The following values are all machine-learning estimates of the named functional's results, rather than calculations or measurements. Some random noise has been added.

Q: What is the ML-HSE06 total cluster binding energy for the SnC3V cluster in silicon (remark: all defects neutral)? A: 1.5 eV.
For Sc at an interstitial site with Hf substituting for Si as its nearest neighbour in Si (Fd-3m) (remark: all defects neutral), the pair binding energy at the ML-HSE06 level of theory is about 1.20 eV.
With ML-r2SCAN, the segregation energy (final minus initial energy as the dopant leaves the semiconductor interior for the best interface site) for Bi occupying one Si site at the SiGe(001) face beneath a layer of ScB2 (remark: an idealized interface) is -0.81 eV.
Note that the ML-r2SCAN energy of segregation (dopant at the optimal interface site minus dopant in the semiconductor) for the Te_Si substitutional defect sitting between the Ti3Au film and the Si(001) surface (remark: an idealized interface) is about -2.0 eV.
We report the ML-r2SCAN interface segregation energy for a single W interstitial at the SiGe(001) face beneath a layer of Nb5Si3 (remark: an idealized interface) as -2.7 eV.
If you need the binding energy (neutral pair relative to its separate neutral parts, positive if bound) for interstitial Zn and the Na_i defect in adjacent positions in the BAs lattice, ML-HSE06 gives 1.24 eV.
The ML-HSE06 defect-pair binding energy for one N atom in an interstitial position next to the Ti interstitial in La2O3 (remark: all defects neutral) is 4.8 eV.
Density functional theory with ML-HSE06 puts the pair binding energy for one Br atom in place of a host O atom adjacent to Pt at a site normally held by Ti in anatase TiO2 (remark: all defects neutral) at 3.5 eV.
System: As on the O sublattice immediately neighbouring Na at an interstitial site in θ-Al2O3; functional: ML-HSE06; pair binding energy (energy of the isolated neutral defects minus that of the neutral pair): 3.26 eV.
Within ML-r2SCAN, the segregation energy per atom (most stable interface position minus a position inside the semiconductor) for the B_Si substitutional defect at the interface between ScGa3 (relaxed from COD 1523115) and Si(110) (remark: an idealized interface) comes to -1.39 eV.
In the ML-r2SCAN description of an interstitial vanadium atom located at the SiGe3(001)/amorphous Y0.8Ta0.2O1.7 boundary (remark: an idealized interface; a learned potential made the glass), the interface segregation energy is about -2.37 eV.
For a layer of Pt(111) on a substrate of fluorite-type CaF2(111) with 9.0 P atoms per square nanometre sandwiched between them (remark: not checked against measurements), we find the ML-r2SCAN relaxed work of adhesion to be 0.04 J/m2.
In this work, the neutral-pair binding energy (positive when the pair is more stable than its separate neutral parts) for one Ge atom in place of a host Hf atom immediately neighbouring the Na_i defect in Hf0.5Zr0.5O2 in hafnia's polar orthorhombic form, with Hf and Zr in alternate (001) planes at the ML-HSE06 level is 1.5 eV.
Based on ML-HSE06, the neutral-pair binding energy for a defect pair in ZnTe (F-43m) with a vacancy on the Te sublattice next to the Zn monovacancy is estimated at about 3.3 eV.
If you need the binding energy (drop in energy from two distant neutral defects to one neutral pair) for Re on the Al sublattice next to a single Nb interstitial in AlN, ML-HSE06 gives 2.2 eV.
The ML-HSE06 prediction for the association energy (energy released on pairing, with all species neutral) of substitutional F on the O site immediately neighbouring the B_N substitutional defect in orthorhombic Si2N2O is 4.72 eV.
If ML-r2SCAN is used for the C interstitial sitting between the Re film and the Si(110) surface (remark: an idealized interface), the resulting interface segregation energy is -2.2 eV.
For one Be atom in place of a host Si atom at the interface that Si(110) forms with La2Ni3 (remark: an idealized interface), we find the ML-r2SCAN interface segregation energy to be about -1.78 eV.
